Machine-learning estimates (not calculations):

a-SnO1.455N0.364 by ML-HSE06 hybrid DFT (remark: a learned potential made the glass) → estimated gap with tail states 2.46 eV
Cs2Hf9N12 (C2/m) by ML-HSE06 hybrid DFT → estimated band gap 0.00 eV
K2Mg3Sb4Sr2 (P2_12_12_1), magnesium vacancy migration, ion charge: 3, path: the easiest by ML-r2SCAN+rVV10 on a learned potential's paths → migration barrier 0.91 eV
hexagonal VB2(10-11) contact to tetragonal ZnF2(100) by ML-r2SCAN+rVV10 with HSE06 band edges (remark: this method failed a lab check) → electron barrier 1.52 eV